Calculated results with some random noise added

formula & symmetry & case & theory & binding energy (positive if they attract) (between neutral defects) [eV] \\
\hline
wurtzite gallium(III) nitride & No. 186 & Mn-C pair (Mn(Ga)–C(N)) & approximate HSE06 & 1.4 \\
monoclinic hafnium dioxide & - & Zr-Sn pair (Zr(Hf)–Sn(Hf)) & approximate HSE06 & 0.29 \\